Predictions of a model fitted to DFT for known or invented materials (not first-principles results).

According to ML-r2SCAN, HfPd2Pt5 (I4/mmm) has a 33 component of the elastic stiffness tensor in Voigt notation of 296 GPa.
At the ML-r2SCAN+rVV10 level, Al2Te2Se (Cc) shows a 33 component of the elastic stiffness tensor in Voigt notation of 60 GPa.
According to ML-r2SCAN, ZrNi6Al (P4/mmm) has a 33 component of the elastic stiffness tensor in Voigt notation of 264 GPa.
At the ML-r2SCAN+rVV10 level, Sr3Bi2Te2S4 (R-3m) shows a 33 component of the elastic stiffness tensor in Voigt notation of 47 GPa.
At the ML-r2SCAN level, Zr2ScSi4Pd4 (P2) shows a 33 component of the elastic stiffness tensor in Voigt notation of 260 GPa.
At the ML-r2SCAN+rVV10 level, HfCrSe4 (R3m) shows a 33 component of the elastic stiffness tensor in Voigt notation of 34 GPa.
According to ML-r2SCAN, La3Mg4Ga3Si2Pt (P1) has a 33 component of the elastic stiffness tensor in Voigt notation of 121 GPa.
According to ML-r2SCAN, Hf2InC (P63/mmc) has a 33 component of the elastic stiffness tensor in Voigt notation of 256 GPa.
According to ML-r2SCAN, Y5Sn3Ge (I4mm) has a 33 component of the elastic stiffness tensor in Voigt notation of 108 GPa.
At the ML-r2SCAN level, PdAlZn4 (C2/m) shows a 33 component of the elastic stiffness tensor in Voigt notation of 179 GPa.
At the ML-r2SCAN+rVV10 level, Se9H11Br3Te2 (Cc) shows a 33 component of the elastic stiffness tensor in Voigt notation of 20 GPa.
At the ML-r2SCAN level, Y2Pd2Ga (Immm) shows a 33 component of the elastic stiffness tensor in Voigt notation of 141 GPa.
At the ML-r2SCAN level, Dy2Ni3Si5 (Ibam) shows a 33 component of the elastic stiffness tensor in Voigt notation of 242 GPa.
At the ML-r2SCAN level, Dy6AlPd6Pb2 (P-1) shows a 33 component of the elastic stiffness tensor in Voigt notation of 121 GPa.
According to ML-r2SCAN, Cs5Co6Si3H2 (I4/mcm) has a 33 component of the elastic stiffness tensor in Voigt notation of 48 GPa.
According to ML-r2SCAN, BaNb3PbW3Se12 (P6322) has a 33 component of the elastic stiffness tensor in Voigt notation of 71 GPa.